Q: What does ML-r2SCAN give for the Tb–AlN(000-1) interface?
A: The interface energy is 0.28 J/m^2.

Q: What does ML-r2SCAN give for the Ta3B4–β-Ga2O3(100) interface?
A: The interface energy is 1.26 J/m^2.